Please note that all values here are machine-learned estimates of the indicated method's results, not actual calculations or measurements. Some random noise has been added.

For the binding energy (drop in energy from two distant neutral defects to one neutral pair) of zinc-blende ZnSe with the Cl-on-Se substitution sitting right next to one Ta atom in place of a host Zn atom, ML-estimated HSE06 yields 0.3 eV.
Density functional theory with ML-estimated HSE06 puts the neutral complex binding energy for α-quartz SiO2 with F at an interstitial site sitting right next to an extra Nb atom between lattice sites at about 7.0 eV.
Method: ML-estimated HSE06; property: binding energy (separated minus paired, all defects neutral); structure: the Au_i defect and Mg occupying one Hf site in adjacent positions in the polar orthorhombic HfO2 lattice; value: 2.85 eV.
The value we adopt for the ML-estimated HSE06 neutral complex binding energy of a single Hf vacancy directly beside substitutional N on the O site in HfZrO4 (Pc) is 2.28 eV.
In the case of Y occupying one Ga site as a nearest neighbour of a single S interstitial in Ga2O3 (remark: all defects neutral), the pair binding energy from ML-estimated HSE06 is about 0.90 eV.
What does ML-estimated HSE06 give for the defect-defect binding energy of substitutional P on the O site next to the Cl_O substitutional defect in ZnO (remark: all defects neutral)? 1.7 eV.
